Neural-network predictions for known or invented materials

Formula  Theory  Remark  Form. energy [eV per atom]
melt-quenched amorphous SiO2–Al2O3–Y2O3 (66.7 mol% SiO2, 20.7 mol% Al2O3, 12.7 mol% Y2O3)  ML-r2SCAN meta-GGA  a learned potential made the glass  -3.15